Predictions of a model fitted to DFT for materials that may not exist (not first-principles results)

When amorphous Zn-Si-W-O (cation ratio Zn:Si:W = 60:24:16) is calculated with ML-r²SCAN+rVV10 (remark: a learned potential made the glass), the Young's modulus is 69 GPa.
When amorphous W-La-O (cation ratio W:La = 68:32) is calculated with ML-r²SCAN+rVV10 (remark: a learned potential made the glass), the Young's modulus is 42.6 GPa.
When amorphous W-P-Cu-Si (22 at.% P, 17 at.% Cu and 11 at.% Si, balance W) is calculated with ML-DFT (r2SCAN) (remark: a learned potential made the glass; the modulus is about 15% above a fully relaxed glass's), the Young's modulus is 183 GPa.
When amorphous IGTO (Sn:In:Ga = 73:19:8) is calculated with ML-r²SCAN+rVV10 (remark: a learned potential made the glass), the Young's modulus is 126 GPa.
We ran ML-r²SCAN+rVV10 on amorphous Te-Mg-Se-Ga (34 at.% Mg, 13 at.% Se and 9 at.% Ga, balance Te) (remark: a learned potential made the glass) and found that its Young's modulus is 33.6 GPa.
We ran ML-r²SCAN+rVV10 on amorphous Al₃₉Hf₅.₃O₂₉N₂₆.₇ (remark: a learned potential made the glass) and found that its Young's modulus is 190 GPa.
When amorphous Si₃₂.₉Mg₉.₈O₂₀.₆N₃₆.₇ is calculated with ML-r²SCAN+rVV10 (remark: a learned potential made the glass), the Young's modulus is 178 GPa.
We ran ML-DFT (r2SCAN) on amorphous Fe-Ba-Si (28 at.% Ba and 8 at.% Si, balance Fe) (remark: a learned potential made the glass; the modulus is about 15% above a fully relaxed glass's) and found that its Young's modulus is 38.8 GPa.
We ran ML-r²SCAN+rVV10 on amorphous Nb-La-Hf-O (cation ratio Nb:La:Hf = 74:15:11) (remark: a learned potential made the glass) and found that its Young's modulus is 76 GPa.
We ran ML-DFT (r2SCAN) on amorphous Co-Fe-B-Zr (26 at.% Fe, 9 at.% B and 3 at.% Zr, balance Co) (remark: a learned potential made the glass; the modulus is about 15% above a fully relaxed glass's) and found that its Young's modulus is 158 GPa.
When amorphous Sn-Ga-Zn-O (cation ratio Sn:Ga:Zn = 56:26:18) is calculated with ML-r²SCAN+rVV10 (remark: a learned potential made the glass), the Young's modulus is 124 GPa.
We ran ML-r²SCAN+rVV10 on amorphous Nb-Si-O (cation ratio Nb:Si = 75:25) (remark: a learned potential made the glass) and found that its Young's modulus is 61 GPa.
When amorphous S-Ge-Te (37 at.% Ge and 13 at.% Te, balance S) is calculated with ML-r²SCAN+rVV10 (remark: a learned potential made the glass), the Young's modulus is 22.3 GPa.
We ran ML-r²SCAN+rVV10 on amorphous Ta-Y-O (cation ratio Ta:Y = 69:31) (remark: a learned potential made the glass) and found that its Young's modulus is 98 GPa.
We ran ML-r²SCAN+rVV10 on amorphous Si68Al32 oxynitride with 50% N (remark: a learned potential made the glass) and found that its Young's modulus is 175 GPa.
We ran ML-r²SCAN+rVV10 on amorphous P-C-H (36 at.% C and 14 at.% H, balance P, density 2.522 g/cm³) (remark: a learned potential made the glass) and found that its Young's modulus is 187 GPa.